Formula	Symmetry	Case	Functional	Result
Ti4Be3B9Mo4	#63	-	ML-r²SCAN	unscreened intraband plasma energy 3.20 eV
Mg12Mn15In2Pt6Au3	#160	-	ML-r²SCAN	Debye temp. 301 K
Nb2Zn2NiRu2Pt	I-4m2	-	ML-r²SCAN	max. atomic moment 0.51 Bohr magnetons
AgAu5Zn6	#71	-	ML-r²SCAN	stiffness coefficient c13 111 GPa
Cs2Ac2SeS3	#156	-	ML-r²SCAN+rVV10 shifted to the HSE06 gap	RI at 589 nm (polarization ⊥ c) 2.21
La8C3O16	#1	(01-1) face, from the bulk band edges	ML-HSE	E_vac − E_CBM 0.79 eV
ZnAl2GeSe6	P1	-	ML-r²SCAN+rVV10	density-of-states mass of conduction electrons 1.24 mₑ
RuTeF	#198	-	ML-r²SCAN	sound velocity v_T (shear mode) 2.25 km/s
O14H24N6Rb2	#2	-	ML-r²SCAN+rVV10	hole density-of-states effective mass 13.6 mₑ
KBeF3 (potassium trifluoroberyllate)	#19	-	ML-r²SCAN	heat capacity per unit mass at constant volume and 298 K 0.925 kJ/(kg K)
La4MgAgZn2	#166	-	ML-r²SCAN	E 48.8 GPa
Mn2Ga3Te3Ru8	#174	-	ML-r²SCAN	largest intraband plasma frequency 3.58 eV